Estimated by a model fitted to DFT

ML-predicted r2SCAN+rVV10 predicts that tetragonal NbP (001) on top of tetragonal SnO2 (110) (remark: this method failed a lab check: work of separation) has a work of separation of 3.6 J/m².

ML-predicted r2SCAN+rVV10 predicts that cubic ScPt3 (111) on top of L12 Ni3Si (111) has a work of separation of 3.9 J/m².

ML-predicted r2SCAN+rVV10 predicts that Ba (110) on anatase-structured TiO2 (101) (remark: this method failed a lab check: a work of adhesion's change between two substrates) has a work of separation of 1.8 J/m².

ML-predicted r2SCAN+rVV10 predicts that Cmcm Hf3AlN(001) on P63/mmc Co(0001) has a work of separation of 3.9 J/m².

ML-predicted r2SCAN+rVV10 predicts that tetragonal FeNi (001) on top of NaCl-type LaBi (100) has a work of separation of 1.7 J/m².

ML-predicted r2SCAN+rVV10 predicts that K (110) on NbSi2 (0001) (remark: this method has passed no lab check, and failed one on pairs that react) has a work of separation of 0.9 J/m².

ML-predicted r2SCAN+rVV10 predicts that Pd(111) on O-ended PtCoO2(0001) (delafossite structure) (remark: this method has passed no lab check, and failed one on pairs that react) has a work of separation of 2.9 J/m².

ML-predicted r2SCAN+rVV10 predicts that orthorhombic V2B3 (010) on top of cubic CsH (100) (remark: this method failed a lab check: work of separation) has a work of separation of 0.8 J/m².

ML-predicted r2SCAN+rVV10 predicts that cubic Ca (100) on top of cubic GaAs (110) (remark: this method failed a lab check: work of separation) has a work of separation of 1.8 J/m².

ML-predicted r2SCAN+rVV10 predicts that tetragonal TiAl (001) on top of tetragonal Cu2CdSiTe4 (001) (remark: this method failed a lab check: work of separation) has a work of separation of 2.6 J/m².

ML-predicted r2SCAN+rVV10 gives tetragonal Hf2Si (211) on top of hexagonal Ta2GaC (0001) a work of separation of 4.7 J/m².

ML-predicted r2SCAN+rVV10 predicts that cubic RuSe2 (100) on top of cubic Xe (100) has a work of separation of 0.3 J/m².